# Learned estimates of DFT results (not simulated directly)

Compound  Space group  Method  Long-wavelength Δn
LiZn2H5  No. 63  ML-r2SCAN shifted to the HSE06 gap  0.08
ScCrF5  P41  ML-r2SCAN+U shifted to the HSE06 gap  0.015
Ag3LaY2S6  No. 12  ML-r2SCAN+rVV10 shifted to the HSE06 gap  0.08
AgZnNiF6  No. 15  ML-r2SCAN+U shifted to the HSE06 gap  0.13